At the ML-HSE06 level, Nd2Al3Th2Si3O5 in #166 (remark: 4f levels left out) shows a predicted bandgap energy of 0.00 eV.